Machine-learning estimates for real and hypothetical materials (not first-principles results).

[ML-r2SCAN] Sr₂Ta₅As₄ [Fmmm]: worst-axis resistivity scaling figure of merit ρ0 × λ = 75 ×10⁻¹⁶ Ω m²
[ML-r2SCAN] P₁₅ZnSi₄ [P4/mmm]: worst-axis resistivity scaling figure of merit ρ0 × λ = 83 ×10⁻¹⁶ Ω m²
[ML-r2SCAN+rVV10] BaY₇Te₆ [R-3m]: worst-axis resistivity scaling figure of merit ρ0 × λ = 44 ×10⁻¹⁶ Ω m²
[ML-r2SCAN] Hf₆Si₂B [P-62m]: worst-axis resistivity scaling figure of merit ρ0 × λ = 46 ×10⁻¹⁶ Ω m²
[ML-r2SCAN] PtSc₄ [P4/nbm]: worst-axis resistivity scaling figure of merit ρ0 × λ = 47 ×10⁻¹⁶ Ω m²
[ML-r2SCAN] YZnCu [P4/nmm]: worst-axis resistivity scaling figure of merit ρ0 × λ = 20 ×10⁻¹⁶ Ω m²
[ML-r2SCAN] Ti₂Fe₃Si₂ [R3m]: worst-axis resistivity scaling figure of merit ρ0 × λ = 125 ×10⁻¹⁶ Ω m²
[ML-r2SCAN] Al₂Pd₃LaSb₄ [P-4m2]: worst-axis resistivity scaling figure of merit ρ0 × λ = 82 ×10⁻¹⁶ Ω m²
[ML-r2SCAN] YGa₁₂ [I4/mmm]: worst-axis resistivity scaling figure of merit ρ0 × λ = 12 ×10⁻¹⁶ Ω m²
[ML-r2SCAN] LaFeAl₄ [Cmcm]: worst-axis resistivity scaling figure of merit ρ0 × λ = 43 ×10⁻¹⁶ Ω m²
[ML-r2SCAN] Hf₄TaNb₃Ga₄C₄ [C2/m]: worst-axis resistivity scaling figure of merit ρ0 × λ = 35 ×10⁻¹⁶ Ω m²
[ML-r2SCAN] La₂Ge₃Zn [Pmm2]: worst-axis resistivity scaling figure of merit ρ0 × λ = 36 ×10⁻¹⁶ Ω m²
[ML-r2SCAN] MoRh₂Ge₃ [Pmc2₁]: worst-axis resistivity scaling figure of merit ρ0 × λ = 35 ×10⁻¹⁶ Ω m²
[ML-r2SCAN] In₅Ag₄Ga [P4/mmm]: worst-axis resistivity scaling figure of merit ρ0 × λ = 14 ×10⁻¹⁶ Ω m²
[ML-r2SCAN] Y₃ScCu₄Bi₂ [Pm]: worst-axis resistivity scaling figure of merit ρ0 × λ = 63 ×10⁻¹⁶ Ω m²
[ML-r2SCAN] Ba₂IrAu₃ [Cm]: worst-axis resistivity scaling figure of merit ρ0 × λ = 64 ×10⁻¹⁶ Ω m²
[ML-r2SCAN] V₄Ni₁₀Pt₃Rh [Fmm2]: worst-axis resistivity scaling figure of merit ρ0 × λ = 25 ×10⁻¹⁶ Ω m²
[ML-r2SCAN] Y₂Pd₄ScSi₃ [P-4m2]: worst-axis resistivity scaling figure of merit ρ0 × λ = 28 ×10⁻¹⁶ Ω m²
[ML-r2SCAN] CaSrAg₃ [Cmcm]: worst-axis resistivity scaling figure of merit ρ0 × λ = 22 ×10⁻¹⁶ Ω m²
[ML-r2SCAN] Y₂PdW₃Ga₄ [P-4m2]: worst-axis resistivity scaling figure of merit ρ0 × λ = 51 ×10⁻¹⁶ Ω m²
[ML-r2SCAN+rVV10] La₁₂Hf₃Ga₂Sb₄Se₇ [P1]: worst-axis resistivity scaling figure of merit ρ0 × λ = 66 ×10⁻¹⁶ Ω m²
[ML-r2SCAN] La₂Y₂In₃Sn₃Au₁₄ [P2/m]: worst-axis resistivity scaling figure of merit ρ0 × λ = 34 ×10⁻¹⁶ Ω m²
[ML-r2SCAN] Dy₂CaRu₄As₃ [P-4m2]: worst-axis resistivity scaling figure of merit ρ0 × λ = 40 ×10⁻¹⁶ Ω m²
[ML-r2SCAN] Mg3Ni3Pt2 [P63/mcm]: worst-axis resistivity scaling figure of merit ρ0 × λ = 18 ×10⁻¹⁶ Ω m²
[ML-r2SCAN] La₄Al₃Zn₃Pt₂ [Pmm2]: worst-axis resistivity scaling figure of merit ρ0 × λ = 34 ×10⁻¹⁶ Ω m²
[ML-r2SCAN] Y₃Ni₃Cu [Cmcm]: worst-axis resistivity scaling figure of merit ρ0 × λ = 29 ×10⁻¹⁶ Ω m²
[ML-r2SCAN] MoNi₂Pd₆ [C2/m]: worst-axis resistivity scaling figure of merit ρ0 × λ = 17 ×10⁻¹⁶ Ω m²
[ML-r2SCAN] Re₃CoO [P-3m1]: worst-axis resistivity scaling figure of merit ρ0 × λ = 59 ×10⁻¹⁶ Ω m²
[ML-r2SCAN] La2Pd3InGa4 [P-4m2]: worst-axis resistivity scaling figure of merit ρ0 × λ = 37 ×10⁻¹⁶ Ω m²
[ML-r2SCAN] HoAl₁₂Ga₆Au [C2/m]: worst-axis resistivity scaling figure of merit ρ0 × λ = 15 ×10⁻¹⁶ Ω m²
[ML-r2SCAN] ZrAg₂Bi [P4/mmm]: worst-axis resistivity scaling figure of merit ρ0 × λ = 24 ×10⁻¹⁶ Ω m²
[ML-r2SCAN] PdRuGe₄ [P4/mmm]: worst-axis resistivity scaling figure of merit ρ0 × λ = 15 ×10⁻¹⁶ Ω m²